Estimates for ideal, clean interfaces

Crystal; Theory; Remark; Separation work [J/m^2]
ScGe(001) [Cmcm] on a Cr₃C(011) [Pnma] substrate; estimated r2SCAN+rVV10; -; 3.5
BiVO₄(110) [C2/c] on a CaMoO₄(101) [I4₁/a] substrate; estimated r2SCAN+rVV10; -; 1.4
GeSe(100) [Pnma] on a Sr₂NI(101̄1) [R3̄m] substrate; estimated r2SCAN+rVV10; -; 0.3
Pnma MoGe2(001) on P63mc GaN(10-10); estimated r2SCAN+rVV10; this method failed a lab check: work of separation; 2.1